Surrogate-model predictions

[estimated DFT-HSE06] bixbyite In2O3 [Ia-3], Ca on In's site next to F on O's site: binding energy (positive if they attract) (Fermi level at the host's own trapped hole's level) = 0.21 eV